Surrogate-model predictions

Crystal & Symmetry & Case & Functional & Result \\
\hline
wurtzite GaN & P63mc & Y on Ga's site next to interstitial Ga & surrogate HSE06 & binding energy of the complex (Y_Ga^{0} + Ga_i^{3+} → (Y_Ga–Ga_i)^{3+}, positive = bound) 1 eV \\
elemental silicon & - & interstitial vanadium atom next to substitutional O & ML-predicted HSE06 & binding energy of the complex (O_Si^{0} + vanadium_i^{0} → (O_Si–vanadium_i)^{0}, positive = bound) 2.24 eV \\
4H-SiC & P63mc & Ge on Si's site next to interstitial H & surrogate HSE06 & binding energy of the complex (Ge_Si^{0} + H_i^{+} → (Ge_Si–H_i)^{+}, positive = bound) 0.14 eV \\
β-Ga2O3 & C2/m & Nb on Ga's site next to a vacancy of O & estimated HSE06 & binding energy of the complex (Nb_Ga^{2+} + V_O^{0} → (Nb_Ga–V_O)^{2+}, positive = bound) -0.14 eV \\
monoclinic hafnium(IV) oxide & - & interstitial Cu atom next to a W atom occupying a Hf lattice site & ML-HSE06 & binding energy of the complex (neutral defects, positive = bound) 0.96 eV \\
α-quartz silicon(IV) oxide & - & interstitial Cu atom next to a Na atom occupying a Si lattice site & ML-predicted HSE06 & binding energy of the complex (EF at the CBM, positive = bound) -0.44 eV \\
theta-aluminum(III) oxide & #12 & interstitial Mn atom next to a Ta atom occupying an Al lattice site & ML-HSE06 & binding energy of the complex (neutral defects, positive = bound) 1.01 eV \\
aluminium nitride & - & Sn atom occupying an Al lattice site next to a C atom occupying a N lattice site & ML-HSE06 & binding energy of the complex (C_N^{-} + Sn_Al^{+} → (C_N–Sn_Al)^{0}, positive = bound) 1.4 eV \\
magnesium monoxide & - & Sr atom occupying a Mg lattice site next to a B atom occupying a Mg lattice site & surrogate HSE06 & binding energy of the complex (B_Mg^{-} + Sr_Mg^{0} → (B_Mg–Sr_Mg)^{-}, positive = bound) 0.72 eV \\
HfZrO4 & Pc & W on Hf's site next to a vacancy of Hf, an ordered alloy & estimated HSE06 & binding energy of the complex (W_Hf^{2+} + V_Hf^{-} → (W_Hf–V_Hf)^{+}, positive = bound) 0.73 eV \\
bixbyite diindium trioxide & #206 & interstitial Cu atom next to a Zn atom occupying an In lattice site & ML-predicted HSE06 & binding energy of the complex (neutral defects, positive = bound) 2.77 eV \\
hexagonal lanthanum sesquioxide & - & O self-interstitial next to an interstitial Na atom & ML-HSE06 & binding energy of the complex (neutral defects, positive = bound) 2.56 eV \\